Calculated results with some random noise added

monoclinic HfO₂ in P2₁/c, defect pair of O-site C and Hf-site Lu / approximate HSE06 (remark: the host may rearrange around C_O–Lu_Hf(+5); C_O–Lu_Hf(+5) may not be converged) / charge-state transition level (+5/+3) referenced to the VBM 2.47 eV
4H-SiC, defect pair of C-site O and C-site S / approximate HSE06 (remark: O_C–S_C(+4) may not be converged) / pair binding energy for (O_C-S_C)⁺⁴ formed from O_C⁺² + S_C⁺² (energy cost of separating the pair) -1.26 eV